Machine-learning estimates for possibly hypothetical materials:

| Crystal | Theory | Remark | Work of separation [J m-2] |
|---|---|---|---|
| CuZn(110) on aluminum fluoride (10−10) | ML-r2SCAN+rVV10 | this method failed a lab check | 0.21 |
| Ag(111) on Mo2N(100) (anti-anatase structure) | ML-r2SCAN+rVV10 | this method failed a lab check | 2.30 |
| niobium(110) on K-terminated potassium magnesium fluoride (001) | ML-r2SCAN+rVV10 | this method failed a lab check | 0.32 |
| lead(111) on Al-terminated vanadium aluminum carbide (0001) | ML-r2SCAN+rVV10 | this method failed a lab check | 1.34 |
| Cu(001) on VC(110) (rock salt structure) | ML-r2SCAN+rVV10 | this method failed a lab check | 3.65 |
| Y(0001) on MgO(001) (rock salt structure) | ML-r2SCAN+rVV10 | this method failed a lab check | 0.90 |
| RuAl(110) on ScPO4(100) (zircon structure) | ML-r2SCAN+rVV10 | this method failed a lab check | 0.77 |
| lanthanum(001) on Ti-terminated lead titanate (100) | ML-r2SCAN+rVV10 | this method failed a lab check | 2.61 |